Estimates for ideal, clean interfaces

Task: estimate the ML-estimated r2SCAN+rVV10 result for the tetragonal WSi₂(110)/rhombohedral RbSmS₂(101̄1) interface (remark: this method failed a lab check: work of separation).
Answer: work of separation 0.93 J/m²

Task: estimate the ML-estimated r2SCAN+rVV10 result for the orthorhombic CaTi₂O₄(001)/hexagonal Mg(101̄1) interface.
Answer: work of separation 1.25 J/m²

Task: estimate the ML-estimated r2SCAN+rVV10 result for Ccce AuSn4(010) on Pm-3m HoTl(111).
Answer: work of separation 2.05 J/m²

Task: estimate the ML-estimated r2SCAN+rVV10 result for the cubic LaZn(110)/hexagonal AuSn(0001) interface.
Answer: work of separation 2.53 J/m²